Formula & Symmetry & Theory & Shear modulus [GPa] \\
\hline
Ta4Ir5Ni & P2/m & ML-r2SCAN meta-GGA & 114 \\
Ti9InGa3Ge3N20 & P63/mmc & ML-r2SCAN meta-GGA & 110 \\
intermetallic AuTa4 & C2/m & ML-r2SCAN meta-GGA & 59 \\
Bi(TeO3)I & P21/c & ML-r2SCAN+rVV10 & 17.9 \\